{"formula": "ZnPd2Ag2Cu", "sg": "Pmc21, No. 26", "xc": "ML-DFT-r2SCAN", "interband ε2 (3 eV)": 8.4}
{"formula": "La6NiSb2", "sg": "P-62m", "xc": "ML-r2SCAN+rVV10", "elastic constant (C33) [GPa]": 73}
{"formula": "Zr5Al3C (0001) (P63/mcm) on InGaAs2 (112) (P-4m2) [zincblende (110)]", "xc": "ML-r2SCAN+rVV10 with HSE06 band edges", "remark": "this method failed a lab check", "hole barrier [eV]": 0.51}
{"formula": "TeO2", "sg": "Fdd2", "case": "S on Te's site, in the growth that favours it most", "xc": "ML-r2SCAN with HSE06 band edges", "remark": "further charges may be stable", "formation energy with Fermi level at valence band top (charge +2) [eV]": -0.01}